{"formula": "AlNPr3", "sg": "#221", "xc": "ML-r²SCAN+rVV10", "small-sphere absorption in water over the 400–700 nm range [μm²/μm³]": 18}
{"formula": "B2P2Ru", "sg": "#139", "xc": "ML-DFT (r2SCAN)", "small-sphere absorption in water over the 400–700 nm range [μm²/μm³]": 10}
{"formula": "La2Mg5Rh", "sg": "#55", "xc": "ML-DFT (r2SCAN)", "small-sphere absorption in water over the 400–700 nm range [μm²/μm³]": 21}
{"formula": "AuC2GaNb4", "sg": "#187", "xc": "ML-DFT (r2SCAN)", "small-sphere absorption in water over the 400–700 nm range [μm²/μm³]": 12}
{"formula": "Ba5Ga6", "sg": "#65", "xc": "ML-DFT (r2SCAN)", "small-sphere absorption in water over the 400–700 nm range [μm²/μm³]": 18}
{"formula": "Ba2InPt3", "sg": "#65", "xc": "ML-DFT (r2SCAN)", "small-sphere absorption in water over the 400–700 nm range [μm²/μm³]": 17}
{"formula": "AgMnW2", "sg": "#123", "xc": "ML-DFT (r2SCAN)", "small-sphere absorption in water over the 400–700 nm range [μm²/μm³]": 11}
{"formula": "NbZn3Ga3", "sg": "R-3m", "xc": "ML-DFT (r2SCAN)", "small-sphere absorption in water over the 400–700 nm range [μm²/μm³]": 11}
{"formula": "Ca2GaNTi", "sg": "#123", "xc": "ML-DFT (r2SCAN)", "small-sphere absorption in water over the 400–700 nm range [μm²/μm³]": 20}
{"formula": "ZnPdAs2", "sg": "P4/nmm", "xc": "ML-DFT (r2SCAN)", "small-sphere absorption in water over the 400–700 nm range [μm²/μm³]": 17}
{"formula": "Pd3ScSe6Y2", "sg": "#162", "xc": "ML-DFT (r2SCAN)", "small-sphere absorption in water over the 400–700 nm range [μm²/μm³]": 10}
{"formula": "BCoNY", "sg": "#129", "xc": "ML-DFT (r2SCAN)", "small-sphere absorption in water over the 400–700 nm range [μm²/μm³]": 18}
{"formula": "YCaIr", "sg": "P-62m", "xc": "ML-DFT (r2SCAN)", "small-sphere absorption in water over the 400–700 nm range [μm²/μm³]": 16}
{"formula": "Sr5Zr4In10Ni2Au", "sg": "Cmmm", "xc": "ML-DFT (r2SCAN)", "small-sphere absorption in water over the 400–700 nm range [μm²/μm³]": 16}
{"formula": "SrW2", "sg": "Fd-3m", "xc": "ML-DFT (r2SCAN)", "small-sphere absorption in water over the 400–700 nm range [μm²/μm³]": 15}
{"formula": "Ge14HfIr21Zr14", "sg": "#55", "xc": "ML-DFT (r2SCAN)", "small-sphere absorption in water over the 400–700 nm range [μm²/μm³]": 8.6}
{"formula": "Cr4Sb7Ti5V", "sg": "#12", "xc": "ML-DFT (r2SCAN)", "small-sphere absorption in water over the 400–700 nm range [μm²/μm³]": 13}
{"formula": "AuBi4CeHf4S3Te", "sg": "#139", "xc": "ML-r²SCAN+rVV10", "small-sphere absorption in water over the 400–700 nm range [μm²/μm³]": 15}
{"formula": "Cu5Ag6B5", "sg": "Pmmm", "xc": "ML-DFT (r2SCAN)", "small-sphere absorption in water over the 400–700 nm range [μm²/μm³]": 22}
{"formula": "Ga2Ge4Sn3", "sg": "#12", "xc": "ML-DFT (r2SCAN)", "small-sphere absorption in water over the 400–700 nm range [μm²/μm³]": 8.6}
{"formula": "Ag15Ga9Mg7NbTa14", "sg": "#62", "xc": "ML-DFT (r2SCAN)", "small-sphere absorption in water over the 400–700 nm range [μm²/μm³]": 14}
{"formula": "AuCa2RhZn6", "sg": "#139", "xc": "ML-DFT (r2SCAN)", "small-sphere absorption in water over the 400–700 nm range [μm²/μm³]": 22}
{"formula": "La4YPSe2", "sg": "P2/m", "xc": "ML-r²SCAN+rVV10", "small-sphere absorption in water over the 400–700 nm range [μm²/μm³]": 21}
{"formula": "Ti2Ni9Mo", "sg": "P4/mmm", "xc": "ML-DFT (r2SCAN)", "small-sphere absorption in water over the 400–700 nm range [μm²/μm³]": 7.7}
{"formula": "ThAg2Al", "sg": "Pnma", "xc": "ML-DFT (r2SCAN)", "small-sphere absorption in water over the 400–700 nm range [μm²/μm³]": 18}
{"formula": "GeLi9P3Sb6Y3", "sg": "#164", "xc": "ML-DFT (r2SCAN)", "small-sphere absorption in water over the 400–700 nm range [μm²/μm³]": 16}
{"formula": "HfRhRuZr", "sg": "#216", "xc": "ML-DFT (r2SCAN)", "small-sphere absorption in water over the 400–700 nm range [μm²/μm³]": 14}
{"formula": "Pt3Si4Sr2Ta", "sg": "#115", "xc": "ML-DFT (r2SCAN)", "small-sphere absorption in water over the 400–700 nm range [μm²/μm³]": 19}
{"formula": "CaGe2Ir2Sc", "sg": "#99", "xc": "ML-DFT (r2SCAN)", "small-sphere absorption in water over the 400–700 nm range [μm²/μm³]": 15}
{"formula": "NiSb3Sn5", "sg": "#193", "xc": "ML-DFT (r2SCAN)", "small-sphere absorption in water over the 400–700 nm range [μm²/μm³]": 8.8}
{"formula": "Mg4Ru2Y3", "sg": "#12", "xc": "ML-DFT (r2SCAN)", "small-sphere absorption in water over the 400–700 nm range [μm²/μm³]": 17}
{"formula": "Al2Au6Ca2Sr", "sg": "#12", "xc": "ML-DFT (r2SCAN)", "small-sphere absorption in water over the 400–700 nm range [μm²/μm³]": 27}